Estimates for ideal, clean interfaces

| Compound | Method | Remark | Work of separation [J/m²] |
|---|---|---|---|
| P63/mmc Nb2AlC(0001) on P-43m Cu3TaSe4(100) | ML-r²SCAN+rVV10 | this method failed a lab check: work of separation | 2.26 |